These calculated values have been blurred a little, so none is exact.

At the approximate DFT-HSE06 level, the (-/2-) charge transition level below the CBM for a defect pair of a W atom occupying a Hf lattice site and an Al atom occupying a Zr lattice site (W_{Hf}–Al_{Zr}) in ordered Hf0.5Zr0.5O2 (Pc, No. 7, ordered mixed crystal) is 0.67 eV.
The approximate r²SCAN+rVV10 with HSE06 band edges result for the valence band lineup (film measured from the substrate) of I-42d CuGaS2(110) on F-43m SiC(110) is about 0.84 eV.
Approximate DFT-HSE06 puts the (0/-) charge transition level below the CBM for a defect pair of an Y atom occupying a Zr lattice site and a Hf atom occupying a Zr lattice site (Y_{Zr}–Hf_{Zr}) in monoclinic ZrO2 at about 4.75 eV.
For a (10-11) grain boundary in Ru with C in hole 3 and C for its roomy atom, in a 2-fold cell, the GB segregation energy E_seg per defect at the approximate r²SCAN (Ansatz, on a learned potential's structure, mesh ang: 32) level of theory is about 0.2 eV.
At the approximate PBE0 level, the (2+/+) charge transition level above the VBM for Ca on Al's site next to Ca on Al's site in α-Al2O3 (R-3c) (remark: the host may rearrange around Ca_Al–Ca_Al(+2); the host may rearrange around Ca_Al–Ca_Al(+1)) is 0.78 eV.
Evaluating the energy change on segregation from the bulk for B_Si at the a-Ti0.50Si0.50/Si contact (plane 5, site 1, 4 Si neighbours, sample 5) with approximate r²SCAN (Ansatz, on VASP's structure) gives -0.7 eV.
Q: What is the approximate PBE0 (2-/3-) charge transition level above the VBM for a vacancy of O next to interstitial H in hexagonal La2O3 (P-3m1)? A: 5.7 eV.
The (0/-) charge transition level above the VBM for a defect pair of a W-site vacancy and a P atom occupying a Se lattice site (V_{W}–P_{Se}) in 2H-WSe2 (P63/mmc, No. 194) (remark: P_Se–v_W(0) can rearrange into a lower defect; P_Se–v_W can rearrange into a lower defect), according to approximate DFT-r2SCAN, is -0.07 eV.
Density functional theory with approximate r²SCAN (VASP, relaxed, spin orbit: False) puts the energy change on segregation from the bulk for In_Si at the a-Mo0.33Si0.67/Si contact (plane 4, site 1, 4 Si neighbours, sample 4) at -0.37 eV.
As for phosphorus pentoxide (100)/Cu2CdSiTe4(110), the work of separation with approximate r²SCAN+rVV10 comes out at about 0.5 J/m^2.
Based on approximate DFT-r2SCAN, the upper limit on E_mig for (0 0 1) in-plane diffusion for H_{i} migration in InGaZnO4 (P2/m, No. 10, ordered crystalline, singly positive) is estimated at about 0.7 eV.
Note on a zirconium nitride iodide/BiBrTe van der Waals heterostructure: conduction band lineup (top layer measured from the bottom layer) with approximate r²SCAN+rVV10 with HSE06 band edges is 0.51 eV.
